The following values are all machine-learning estimates of the named functional's results, rather than calculations or measurements. Some random noise has been added.

The binding energy (separated minus paired, all defects neutral) for Si containing one Zr atom in an interstitial position and Pd at an interstitial site as nearest neighbours, according to surrogate HSE06, is 1.2 eV.
The surrogate HSE06 result for the defect-defect binding energy of the Na interstitial directly beside substitutional Be in Ge (remark: all defects neutral) is about 1.7 eV.
Surrogate HSE06 predicts the vacancy-dopant cluster binding energy (amount by which the neutral cluster lies below all its isolated neutral parts) for a vacant site bordered by three In and one Si in substitutional positions in germanium to be 2.9 eV.
The surrogate HSE06 functional places the association energy (energy released on pairing, with all species neutral) for a single Na atom replacing Si paired with Cr at an interstitial site at nearest-neighbour distance in SiGe (F-43m) at about 2.0 eV.
For the total binding energy (energy released on assembling the neutral cluster from isolated neutral defects) for the Te3GaV complex in Si, the surrogate HSE06 value is 9.5 eV.
What does surrogate HSE06 give for the interstitial-to-cluster binding energy of interstitial Mn held at a vacancy with three Sn on neighbouring lattice sites in silicon (remark: all defects neutral)? 1.8 eV.
For the Zn_i defect bound to the Te3V complex in Ge (Fd-3m), the trap binding energy (last interstitial only, all species neutral, positive if trapped) at the surrogate HSE06 level of theory is about 2.0 eV.
What does surrogate HSE06 give for the defect-defect binding energy of a complex of P at a site normally held by Ge and a single Zr interstitial at nearest-neighbour separation in germanium (remark: all defects neutral)? about 1.0 eV.
For the trap binding energy (last interstitial only, all species neutral, positive if trapped) for a single Hf interstitial attached to a dopant-vacancy complex of composition Ga4V in silicon, the surrogate HSE06 value is 2.3 eV.
Our surrogate HSE06 estimate of the vacancy-dopant cluster binding energy (amount by which the neutral cluster lies below all its isolated neutral parts) for a vacancy with one Sn and three Ga on neighbouring lattice sites in Ge (Fd-3m) is 2.6 eV.
Question: For a substitutional Fe atom and a single Fe atom replacing Ge on neighbouring sites in germanium (remark: all defects neutral), what is the pair binding energy in surrogate HSE06? Answer: about 1.2 eV.
The surrogate HSE06 number for the binding energy (cost of moving the two defects far apart, all species neutral) of a defect pair in Si (Fd-3m) with substitutional Sb on the Si site next to Ni on the Si sublattice is about 1.56 eV.
With surrogate HSE06, the interstitial trapping energy (energy before capture minus energy after, neutral charge states throughout) for the Pt_i defect added to a vacant site bordered by four Te in substitutional positions in germanium is 1.2 eV.
Applied to the defect in Si made by adding a single Cl interstitial to a dopant-vacancy complex of composition GaV, surrogate HSE06 gives the trapping energy (energy released when the neutral cluster binds one more neutral interstitial) as about 4.3 eV.
The surrogate HSE06 result for the defect binding energy (pair and separate parts all uncharged, positive means bound) of interstitial Nb directly beside the Al-on-Si substitution in silicon is about 1.6 eV.
Entry for a defect pair in SiGe, ordered as zinc blende (the real alloy is random) with Cd at a site normally held by Ge next to a single As atom replacing Ge: surrogate HSE06 binding energy (cost of moving the two defects far apart, all species neutral) = 1.2 eV.
The surrogate HSE06 value of the pair binding energy (neutral charge states, negative if unbound) for a substitutional C atom and substitutional Y on the Si site in adjacent positions in the Si (Fd-3m) lattice is 1.6 eV.
The surrogate HSE06 prediction for the binding energy of a defect pair in SiGe (F-43m) with Se occupying one Si site next to the H-on-Ge substitution (remark: all defects neutral) is 3.0 eV.
